Pt1 S2 (space group R3̄m), Va(S); ML-r²SCAN+rVV10 with HSE06 band edges (remark: further charges may be stable); (0/-) defect level above the top of the valence band: 1.4 eV